CuSr2O2Cl (space group R-3m), Sb_O defect; ML-hybrid DFT (HSE06) (remark: further charges may be stable); transition level below conduction band (0/-1): 1.65 eV
Cr4NiCoS8 (space group F-43m); ML-DFT (r2SCAN); longitudinal sound speed: 6.05 km/s